Estimates from a network trained on simulations for possibly hypothetical materials.

Formula, Symmetry, Case, Functional, Result
monoclinic Na10Be3Cu2Ge5Te20, Cc, -, ML-r2SCAN+rVV10, "isotopically pure average lattice thermal conductivity at 300 K (r2SCAN, BTE) 0.33 W/(m·K)"
NbO2F, R3m, at 300 K, ML-r2SCAN, lattice thermal conductivity κ_pure of isotopically pure material 5.0 W/(m·K)
freieslebenite AgPbSbS3, -, -, ML-r2SCAN+rVV10, "isotopically pure average lattice thermal conductivity at 300 K (r2SCAN, BTE) 0.66 W/(m·K)"
triclinic PbY2ZrO6 (lead yttrium zirconium oxide), P-1, at 300 K, ML-r2SCAN, lattice thermal conductivity κ_pure of isotopically pure material 2.76 W/(m·K)
orthorhombic Ba2RaPt6Se9 (barium radium platinum selenide), Cmce, at 300 K, ML-r2SCAN, lattice thermal conductivity κ_pure of isotopically pure material 1.02 W/(m·K)
triclinic LiFeV2O7 (lithium iron vanadium oxide), P1, at 300 K, ML-r2SCAN+U, lattice thermal conductivity κ_pure of isotopically pure material 2.29 W/(m·K)
monoclinic Ce8Zr7TcSn8O48, C2, at 300 K, ML-r2SCAN, lattice thermal conductivity κ_pure of isotopically pure material 4.5 W/(m·K)
K3CrBr6, P21/c, at 300 K, ML-r2SCAN+U+rVV10, lattice thermal conductivity κ_pure of isotopically pure material 0.43 W/(m·K)
orthorhombic Ba4FeAsO8, Cmmm, at 300 K, ML-r2SCAN+U, lattice thermal conductivity κ_pure of isotopically pure material 4.4 W/(m·K)
triclinic Ge2As2S7, P-1, at 300 K, ML-r2SCAN+rVV10, lattice thermal conductivity κ_pure of isotopically pure material 1.09 W/(m·K)
Lu2SrO4, Pnma, temperature: 300, ML-r2SCAN, "isotopically pure average lattice thermal conductivity at 300 K (r2SCAN, BTE) 6.0 W/(m·K)"
hexagonal Pr3UO6Br3, P63/m, at 300 K, ML-r2SCAN, lattice thermal conductivity κ_pure of isotopically pure material 1.50 W/(m·K)